Task: estimate the ML-DFT-HSE06 result for tetragonal Hf2CaBa2O7 in No. 139.
Answer: ion-clamped dielectric constant 3.9

Task: estimate the ML-DFT-r2SCAN result for monoclinic Zn2PdCa2 in No. 15.
Answer: predicted band gap Eg 0.0 eV

Q: What does ML-r²SCAN+rVV10 give for non-crystalline Hf–Nb–O–N (23.6 at.% Hf, 13.9 at.% Nb, 23.8 at.% O and 38.8 at.% N) (remark: a learned potential made the glass)?
A: The elastic modulus is 157 GPa.

Task: estimate the ML-HSE06+SOC result for AlAsP (50% P)/AlGaP (50% Al), pseudomorphic on AlP(001) (remark: this method failed a lab check).
Answer: VBM of the first layer relative to the second layer 0.1 eV

Task: estimate the ML-HSE06+SOC result for InGaAs (50% In)/AlAsP (68.75% P), pseudomorphic on InAs(110) (remark: this method failed a lab check).
Answer: VBM of the first layer relative to the second layer 0.4 eV

Q: What does ML-r²SCAN+rVV10 with HSE06 band edges give for PdS2 monolayer/TiS2 (remark: this method failed a lab check)?
A: The Schottky barrier to the conduction band is 1.6 eV.

Q: What does ML-DFT-r2SCAN give for the (010) surface of Bi5Ag4O10 in C2/m?
A: The vacuum work function is 4.6 eV.

Q: What does ML-DFT-r2SCAN give for hexagonal AgTi6Sb2 in No. 189?
A: The predicted band gap Eg is 0.0 eV.

Task: estimate the ML-HSE06+SOC result for Al0.875Ga0.125As0.1875Sb0.8125/Cd0.25Mg0.75S0.4375Se0.5625, pseudomorphic on InAs(001) (remark: this method failed a lab check).
Answer: VBM of the first layer relative to the second layer 1.9 eV

Q: What does ML-DFT-r2SCAN give for LaIn2CrSe6 in R3?
A: The CBM effective mass is 1.7 mₑ.

Q: What does ML-DFT-HSE06 give for a N-on-Te substitution (NTe) in monoclinic CuSiTeS in No. 9 (remark: further charges may be stable)?
A: The acceptor ionization energy (−1/0) is 0.0 eV.

Task: estimate the ML-r²SCAN+rVV10 with HSE06 band edges result for KAs(010) with a TlInSe2(211) overlayer.
Answer: VBM of the film relative to the substrate -0.8 eV